Estimates for ideal, clean interfaces

Crystal; Functional; Remark; Work of interfacial separation [J m-2]
Cu (100) (Fm-3m) on SrCaSn (100) (Pnma); surrogate r2SCAN+rVV10; this method failed a lab check: work of separation; 1.26
Ti (0001) (P6_3/mmc) on PtAl (100) (P2_13); surrogate r2SCAN+rVV10; -; 4.11
Fm-3m Ir(111) on P4/nmm BaZrN2(001); surrogate r2SCAN+rVV10; this method failed a lab check: work of separation; 1.67
Co (10-11) (P6_3/mmc) on B (10-11) (R-3m); surrogate r2SCAN+rVV10; this method failed a lab check: work of separation; 4.2
Sr2Nb5O9 (001) (P4/mmm) on CdSnAs2 (100) (I-42d); surrogate r2SCAN+rVV10; this method failed a lab check: work of separation; 0.96
LaPd3 (100) (Pm-3m) on Ru (0001) (P6_3/mmc); surrogate r2SCAN+rVV10; -; 3.66
HoRh (110) (Pm-3m) on CuAl2 (110) (I4/mcm); surrogate r2SCAN+rVV10; -; 2.92
P63/mmc Lu(0001) on Cmcm NbB(001); surrogate r2SCAN+rVV10; -; 3.67
HfW2 (110) (Fd-3m) on YPt2 (110) (Fd-3m); surrogate r2SCAN+rVV10; -; 5.07
TiO2 (100) (P4_2/mnm) on Mg2V2O7 (001) (P-1); surrogate r2SCAN+rVV10; -; 0.75
P6222 NbSi2(10-10) on I4/mmm CaO2(001); surrogate r2SCAN+rVV10; this method failed a lab check: work of separation; 5.53
KH (110) (Fm-3m) on AlInP2 (112) (P-4m2) [zincblende (110)]; surrogate r2SCAN+rVV10; -; 1.32
SrAs (10-10) (P-62m) on AgScO2 (0001) (R-3m); surrogate r2SCAN+rVV10; -; 2.13
HoHg (111) (Pm-3m) on SrAg5 (0001) (P6/mmm); surrogate r2SCAN+rVV10; -; 2.1
Fm-3m Au(111) on P63/mmc CuAlO2(11-20); surrogate r2SCAN+rVV10; this method failed a lab check: work of separation; 1.11
Pd (110) (Fm-3m) on AgAlSe2 (101) (I-42d); surrogate r2SCAN+rVV10; this method failed a lab check: work of separation; 2.16